Estimates for ideal, clean interfaces

Nb₂AlC(0001) (P6₃/mmc)/WO₃(001) (P4/nmm) stack; ML-r2SCAN+rVV10 (remark: this method failed a lab check: work of separation); work of separation 2.87 J/m²
YSi₂(001) (I4₁/amd)/KLaS₂(101̄1) (R3̄m) stack; ML-r2SCAN+rVV10 (remark: this method failed a lab check: work of separation); work of separation 0.48 J/m²
Mg(101̄1) (P6₃/mmc)/Ti₃SiC₂(101̄2) (P6₃/mmc) stack; ML-r2SCAN+rVV10; work of separation 2.27 J/m²
Mo₂C(010) (Pbcn)/Sr₃SiO₅(110) (P4/ncc) stack; ML-r2SCAN+rVV10 (remark: this method failed a lab check: work of separation); work of separation 1.75 J/m²
R-3 ZnSnF6(01-12) on Pnnm FeAs2(010); ML-r2SCAN+rVV10; work of separation 0.63 J/m²
Rh(001) on a MgB₂(101̄1) (aluminium diboride type) substrate; ML-r2SCAN+rVV10 (remark: this method has passed no lab check, and failed one on pairs that react); work of separation 4.47 J/m²
MoS₂(0001) (R3m)/K₂PdCl₆(100) (Fm3̄m) stack; ML-r2SCAN+rVV10; work of separation 0.18 J/m²
P42/mnm RuO2(100) on I4/mmm MoSi2(110); ML-r2SCAN+rVV10; work of separation 2.83 J/m²
Pna21 MgSiN2(100) on Pnna BiTaO4(110); ML-r2SCAN+rVV10; work of separation 2.49 J/m²
Pt₂Si(100) (I4/mmm)/Ba₂ZnAs₂(110) (Ibam) stack; ML-r2SCAN+rVV10 (remark: this method failed a lab check: work of separation); work of separation 1.5 J/m²
C(100) (Fd3̄m)/ScAlO₃(001) (Pnma) stack; ML-r2SCAN+rVV10; work of separation 2.61 J/m²
C(100) (Fd3̄m)/PtS(101) (P4₂/mmc) stack; ML-r2SCAN+rVV10; work of separation 2.66 J/m²
P63/mcm Y5Si3(10-10) on Pm-3m TiRe(110); ML-r2SCAN+rVV10; work of separation 3.88 J/m²
Fd-3m ZrW2(100) on Fd-3m Fe3O4(100); ML-r2SCAN+rVV10; work of separation 3.24 J/m²
Fm-3m Ag(110) on I4mm Pb2ZrTiO6(110) [perovskite (100)]; ML-r2SCAN+rVV10 (remark: this method failed a lab check: work of separation); work of separation 1 J/m²
Ag₂F(101̄0) (P3̄m1)/Al(110) (Fm3̄m) stack; ML-r2SCAN+rVV10; work of separation 2.38 J/m²